the MnTi₇O₁₆(001) surface [No. 10] was studied in ML-RPBE, where its ΔE_O (RPBE) equals 3.3 eV.
Within ML-RPBE, the Hf₃AlB₈(010) surface [No. 63] is found to have a ΔE_C (RPBE) of 1.9 eV.
Within ML-r2SCAN, the BaLu₄Sn₄Se(101) surface [No. 59] is found to have a r2SCAN Ead(H₂O) of -1.0 eV.
Within ML-RPBE, the Mo₃As(110) surface [No. 86] is found to have a ΔE_C (RPBE) of 2.1 eV.
The (001) surface of Hf4Sc16Zn3N20 [Cm] was studied in ML-RPBE, where its ΔE_O (RPBE) equals -0.2 eV.
the MgV₃As₄(112̄0) surface [No. 186] was studied in ML-r2SCAN, where its r2SCAN Ead(NH₃) equals -1.3 eV.
Within ML-RPBE, the Th₂NiC(130) surface [No. 63] is found to have an E_ads of CO (RPBE) of -2.0 eV.
Within ML-RPBE, the Hf₉Nb₄B(101̄0) surface [No. 194] is found to have a ΔE_O (RPBE) of -3.3 eV.
Within ML-r2SCAN, the Pd₇Bi₈(101̄2) surface [No. 164] is found to have a r2SCAN Ead(H₂O) of -0.3 eV.
Within ML-RPBE, the MgCu₃O₄(201) surface [No. 65] is found to have an E_ads of CH₃ (RPBE) of 0.5 eV.
Within an ML model of the study of adsorption in HSE06+D4 (starting from r2SCAN's structures), the Y₂Mo₂₁B₆(111) surface [No. 225] is found to have a HSE06+D4 adsorption energy of sulfur of -3.6 eV.
Within ML-RPBE, the (111) surface of Ni3Ge [Pm-3m] is found to have an E_ads of CH₃ (RPBE) of 0.6 eV.
the Ni₆CdSe₂(202̄1) surface [No. 189] was studied in an ML model of the study of adsorption in HSE06+D4 (starting from r2SCAN+rVV10's structures), where its HSE06-D4 adsorption energy of CO equals -2.3 eV.
Within an ML model of the study of adsorption in HSE06 (starting from r2SCAN's structures), the monoclinic samarium dititanate(001) surface is found to have an adsorption energy E_ads of OH calculated with the HSE06 hybrid functional of 1.9 eV.
the NaPt₃O₆(110) surface [No. 65] was studied in ML-r2SCAN, where its r2SCAN Ead(CO) equals -1.9 eV.
Within ML-RPBE, the LiLaSi(001) surface [No. 129] is found to have a ΔE_H (RPBE) of 0.1 eV.
The (20-1) surface of Zr3Zn6IrAu5 [P2/m] was studied in ML-RPBE, where its ΔE_H (RPBE) equals -0.3 eV.
Within ML-r2SCAN, the Y₅Se₅S₂(021) surface [No. 12] is found to have an adsorption energy E_ads of N at the r2SCAN level of -0.5 eV.
Within an ML model of the study of adsorption in HSE06 (starting from r2SCAN's structures), the Ti₄Mn₃FeW₂₄(11̄2) surface [No. 1] is found to have a HSE06 adsorption energy of N of -2.4 eV.
The (001) surface of Hf2ZnMg [P4mm] was studied in ML-r2SCAN, where its r2SCAN Ead(H₂O) equals -0.6 eV.
the ScCu₅NiPt(201) surface [No. 8] was studied in ML-r2SCAN, where its adsorption energy E_ads of F at the r2SCAN level equals -1.8 eV.
Within an ML model of the study of adsorption in HSE06 (starting from r2SCAN's structures), the (111) surface of TiCr2 [Fd-3m] is found to have an adsorption energy E_ads of NH₃ calculated with the HSE06 hybrid functional of -1.4 eV.
the Cu₃Ni₃Pt₂N₄(001) surface [No. 140] was studied in ML-RPBE, where its ΔE_N (RPBE) equals 1.1 eV.
the Hf₇Mg₂GaN₁₀(100) surface [No. 129] was studied in an ML model of the study of adsorption in HSE06+D4 (starting from r2SCAN's structures), where its HSE06+D4 adsorption energy of hydrogen equals -0.7 eV.
the CaTi₂Pt₂O(001) surface [No. 123] was studied in ML-r2SCAN, where its adsorption energy E_ads of F at the r2SCAN level equals -2.6 eV.
The (211) surface of BaFeAl4 [Pmma] was studied in an ML model of the study of adsorption in HSE06+D4 (starting from r2SCAN+rVV10's structures), where its HSE06+D4 adsorption energy of sulfur equals -2.6 eV.
A (100) slab of germanium monosulfide (GeS) [No. 216] was studied in ML-RPBE, where its ΔE_O (RPBE) equals 0.9 eV.
the Ca₈Ni₇Ru₂Ir₇In₈(001) surface [No. 115] was studied in ML-RPBE, where its E_ads of OOH (RPBE) equals 2.3 eV.
the CdSrTi₂O₆(101) surface [No. 123] was studied in an ML model of the study of adsorption in HSE06 (starting from r2SCAN's structures), where its HSE06 adsorption energy of H equals -0.2 eV.
the La₂Pt₈Ge(010) surface [No. 38] was studied in an ML model of the study of adsorption in HSE06+D4 (starting from r2SCAN's structures), where its HSE06+D4 adsorption energy of hydrogen equals -1.1 eV.
The (0001) surface of CaSnO2 [R-3m] was studied in an ML model of the study of adsorption in HSE06+D4 (starting from r2SCAN's structures), where its HSE06+D4 adsorption energy of hydrogen equals 0.4 eV.
Within ML-RPBE, the (001) surface of Ni4Au5 [I4/mmm] is found to have a ΔE_H (RPBE) of 0.2 eV.